Output of a DFT surrogate (not simulated directly)

Formula, Theory, Remark, Predicted Tauc gap [eV]
Sn₀.₆₇In₀.₂₇Al₀.₀₆O₁.₈₃₅ glass, ML-r2SCAN with HSE06's shift, a learned potential made the glass; this method failed a lab check, 2.23
"hafnium silicon aluminum oxynitride glass (Si/(Hf+Si+Al) = 0.39, Al/(Hf+Si+Al) = 0.2, N/(N+O) = 0.5)", ML-r2SCAN with HSE06's shift, a learned potential made the glass; this method failed a lab check, 3.90
In₀.₂₁Zn₀.₀₉S₀.₇ glass, ML-r2SCAN with HSE06's shift, a learned potential made the glass; this method failed a lab check, 2.01
amorphous B57Al22Si21 oxide, ML-r2SCAN with HSE06's shift, a learned potential made the glass; this method failed a lab check, 7.37
"silicon calcium boron yttrium oxynitride glass (Ca/(Si+Ca+B+Y) = 0.27, B/(Si+Ca+B+Y) = 0.16, Y/(Si+Ca+B+Y) = 0.16, N/(N+O) = 0.1)", ML-r2SCAN with HSE06's shift, a learned potential made the glass; this method failed a lab check, 5.65
amorphous Si71Cu29 oxide, ML-r2SCAN with HSE06's shift, a learned potential made the glass; this method failed a lab check, 4.64
Si₀.₅₄Se₀.₄₆ glass, ML-r2SCAN with HSE06's shift, a learned potential made the glass; this method failed a lab check, 1.89
Nb₀.₅₅Al₀.₃₈Hf₀.₀₇O₂.₀₈₅ glass, ML-r2SCAN with HSE06's shift, a learned potential made the glass; this method failed a lab check, 4.33
"zirconium aluminum sodium lanthanum oxynitride glass (Al/(Zr+Al+Na+La) = 0.32, Na/(Zr+Al+Na+La) = 0.21, La/(Zr+Al+Na+La) = 0.05, N/(N+O) = 0.36)", ML-r2SCAN with HSE06's shift, a learned potential made the glass; this method failed a lab check, 3.61
"tungsten silicon boron oxynitride glass (Si/(W+Si+B) = 0.08, B/(W+Si+B) = 0.04, N/(N+O) = 0.5)", ML-r2SCAN with HSE06's shift, a learned potential made the glass; this method failed a lab check, 2.93
amorphous B76Ni16Si6Mg2 oxide, ML-r2SCAN with HSE06's shift, a learned potential made the glass; this method failed a lab check, 5.70
amorphous Mo45Ge30Bi25 oxide, ML-r2SCAN with HSE06's shift, a learned potential made the glass; this method failed a lab check, 3.95